Provenance: each value below was estimated by a machine-learned model emulating the named method, and none was calculated or measured. Some random noise has been added.

For the complex formed when the Zn interstitial joins a vacant site bordered by two Te in substitutional positions in silicon, the attachment energy (one extra neutral interstitial joining a neutral cluster, positive if bound) at the estimated HSE06 level of theory is about 3.53 eV.
With estimated HSE06, the pair dissociation energy (energy needed to split the neutral pair into isolated neutral defects) for Cr occupying one Si site with the Cr_Si substitutional defect as its nearest neighbour in Si is about 2.22 eV.
Note on a complex of Mn at an interstitial site and a substitutional N atom at nearest-neighbour separation in Si: pairing energy (isolated neutral defects minus neutral pair, positive if bound) with estimated HSE06 is 1.9 eV.
The neutral-interstitial binding energy for the complex formed when the O interstitial joins the As4V complex in Si, according to estimated HSE06, is 0.57 eV.
We consider the F interstitial immediately neighbouring one As atom in place of a host Si atom in SiGe, ordered as zinc blende (the real alloy is random), for which the estimated HSE06 complex binding energy (sum of the two neutral formation energies minus that of the neutral pair) is 1.69 eV.
For the Sc_Si substitutional defect and one Li atom in place of a host Ge atom side by side in SiGe (remark: all defects neutral), the estimated HSE06 defect-defect binding energy is 3.0 eV.
The value we adopt for the estimated HSE06 pair dissociation energy (energy needed to split the neutral pair into isolated neutral defects) of a pair of adjacent defects in SiGe, ordered as zinc blende (the real alloy is random) comprising Se on the Si sublattice and B on the Si sublattice is 1.4 eV.
The estimated HSE06 attachment energy (one extra neutral interstitial joining a neutral cluster, positive if bound) for a single Mn interstitial attached to the SeV complex in germanium is about 3.3 eV.
With estimated HSE06, the incremental interstitial binding energy for an extra C atom between lattice sites bound to a dopant-vacancy complex of composition In2V in germanium (remark: all defects neutral) is about 4.3 eV.
For the binding energy (cost of moving the two defects far apart, all species neutral) for Pd substituting for Ge with one Zr atom in place of a host Ge atom as its nearest neighbour in SiGe, ordered as zinc blende (the real alloy is random), the estimated HSE06 value is 1.09 eV.
When the nearest-neighbour configuration of Na occupying one Si site and the Co interstitial in SiGe (F-43m) is treated with estimated HSE06, the neutral-pair binding energy (positive when the pair is more stable than its separate neutral parts) is about 2.1 eV.
The table lists the estimated HSE06 pair stabilization energy (energy saved by combining two neutral defects into a neutral complex) for a complex of one Mn atom in place of a host Si atom and the P-on-Si substitution at nearest-neighbour separation in SiGe as 1.44 eV.
The short answer is that the estimated HSE06 neutral-pair binding energy for the 1NN complex of Br on the Si sublattice with one Be atom in place of a host Ge atom in SiGe (F-43m) is about 2.4 eV.
With estimated HSE06, the binding energy for the Sn_Ge substitutional defect in the first coordination shell of Pd at a site normally held by Ge in SiGe (remark: all defects neutral) is 0.22 eV.
Applied to a defect pair in SiGe with substitutional Nb on the Si site next to Y occupying one Si site (remark: all defects neutral), estimated HSE06 gives the pair binding energy as about 1.7 eV.
Evaluating the pair stabilization energy (energy saved by combining two neutral defects into a neutral complex) for the Nb_i defect with an interstitial S atom as its nearest neighbour in germanium with estimated HSE06 gives 1.1 eV.
System: substitutional Cr and the Re_Si substitutional defect on neighbouring sites in Si (remark: all defects neutral); functional: estimated HSE06; pairwise binding energy: 1.69 eV.
